Surrogate-model predictions

Formula	Theory	Ideal work of separation (W_sep) [J/m2]
Zr₅Ge₃(0001) grown on Ti₅Al₂C₃(0001)	surrogate r2SCAN+rVV10	3.72